# Output of a DFT surrogate for possibly hypothetical materials

ML-r²SCAN shifted to the HSE06 gap predicts that Li₃Hf₃As₂PO₁₅ in P31m has a refractive index at 589 nm of 1.77.
ML-r²SCAN shifted to the HSE06 gap gives SrY₂W₂O₁₀ in P4mm a refractive index at 589 nm of 2.11.